Estimated by a model fitted to DFT

| Compound | Space group | System | Functional | Remark | Result |
|---|---|---|---|---|---|
| 4H-silicon carbide | - | Si on the C site next to Mg replacing Si | estimated HSE | - | complex binding energy (energy released on pairing) for Mg_Si[1−] + Si_C[0] -> (Mg_Si–Si_C)[1−] 0.72 eV |
| wurtzite ZnO | P63mc | vacancy of O next to interstitial Ni | ML-predicted HSE | - | complex binding energy (energy released on pairing) for V_O[0] + Ni_i[0] -> (V_O–Ni_i)[0] 0.53 eV |
| Y2O3 | Ia-3 | B migration by the interstitial mechanism, bixbyite, charge +3 | ML-estimated r²SCAN | - | migration barrier 1.89 eV |
| gallium antimonide (GaSb) | - | vacancy-mediated Ni diffusion on the Ga sublattice, q=-2 | ML-predicted HSE | - | migration barrier 1.81 eV |
| monoclinic hafnium oxide | P2_1/c | Li interstitial next to Ni replacing Hf | surrogate HSE | shallow levels aren't counted | charge-state transition level (1−/2−) referenced to the VBM 4.73 eV |
| aluminum nitride (AlN) | - | Mo replacing Al next to La replacing Al | ML-estimated HSE | shallow levels aren't counted | charge-state transition level (2+/1+) referenced to the VBM 1.95 eV |
| monoclinic IGZO (InGaZnO4) | P2/m | Re replacing Ga next to Ba replacing Ga, ordered mixed crystal | surrogate HSE | - | complex binding energy (energy released on pairing) for EF at the CBM 0.34 eV |
| theta-Al2O3 | C2/m | Si on Al's site next to Si on Al's site | surrogate HSE | shallow levels aren't counted | charge-state transition level (2+/0) under the CBM 1.11 eV |
| wurtzite GaN | P63mc | interstitial Fe next to interstitial Na | ML-HSE | - | complex binding energy (energy released on pairing) for Fe_i[0] + Na_i[1+] -> (Fe_i–Na_i)[1+] 0.22 eV |
| beta-gallium oxide | - | Sn replacing Ga next to As replacing Ga | estimated HSE | shallow levels aren't counted | charge-state transition level (3+/1+) under the CBM 1.65 eV |
| zinc-blende ZnSe | F-43m | As on Se's site next to interstitial Cl | ML-estimated HSE | - | complex binding energy (energy released on pairing) for neutral defects 1.17 eV |
| beta-silicon nitride | P6_3/m | N vacancy next to Li replacing Si | ML-estimated HSE | - | complex binding energy (energy released on pairing) for Li_Si[0] + V_N[1+] -> (Li_Si–V_N)[1+] 3.33 eV |
| monoclinic zirconia | - | Ta replacing Zr next to Nb replacing Zr | surrogate HSE | - | complex binding energy (energy released on pairing) for Nb_Zr[0] + Ta_Zr[1+] -> (Nb_Zr–Ta_Zr)[1+] 0.06 eV |
| diamond-cubic carbon | - | S diffusing interstitially, q=-2 | surrogate HSE | - | migration barrier 3.92 eV |
| diamond cubic Si | Fd-3m | F on Si's site next to N on Si's site | ML-HSE | - | complex binding energy (energy released on pairing) for EF at the CBM 2.65 eV |
| magnesium oxide (MgO) | - | Cd diffusing interstitially, q=0 | ML-estimated r²SCAN | - | migration barrier 0.8 eV |
| ZnS | F-43m | Sb migration by the interstitial mechanism, zinc-blende, charge +3 | ML-r²SCAN | - | migration barrier 1.33 eV |
| 2H-MoS2 | P63/mmc | Ge on Mo's site next to W on Mo's site | surrogate HSE | - | complex binding energy (energy released on pairing) for Ge_Mo[0] + W_Mo[0] -> (Ge_Mo–W_Mo)[0] -0.19 eV |
| wurtzite beryllium oxide | - | Ta diffusing interstitially, q=0 | surrogate HSE | - | migration barrier 1.73 eV |
| zinc-blende SiGe | - | Sr replacing Ge next to P replacing Ge, ordered mixed crystal | surrogate HSE | - | complex binding energy (energy released on pairing) for P_Ge[1+] + Sr_Ge[2−] -> (P_Ge–Sr_Ge)[1−] 0.87 eV |
| h-boron nitride | P6_3/mmc | Cd replacing B next to Ag replacing B | ML-estimated HSE | - | complex binding energy (energy released on pairing) for Ag_B[1−] + Cd_B[1−] -> (Ag_B–Cd_B)[2−] 0.05 eV |
| HfZrO4 | Pc | Sc on Hf's site next to Y on Zr's site, an ordered alloy | estimated HSE | shallow levels aren't counted | charge-state transition level (0/2−) referenced to the VBM 1.15 eV |
| germanium (Ge) | - | K interstitial next to substitutional Bi | ML-estimated HSE | - | complex binding energy (energy released on pairing) for Bi_Ge[1+] + K_i[1+] + 2 e⁻ -> (Bi_Ge–K_i)[0] 0.02 eV |
| bixbyite indium oxide | Ia-3 | W replacing In next to Sb replacing In | ML-HSE | - | complex binding energy (energy released on pairing) for Sb_In[2+] + W_In[3+] -> (Sb_In–W_In)[5+] -1.84 eV |